According to ML-r²SCAN, against HSE06's band edges, carbon at the nitrogen position in CsN<sub>3</sub>O<sub>4</sub> in Pca2<sub>1</sub> has a defect's deepest level, from the nearer band edge of 2.04 eV.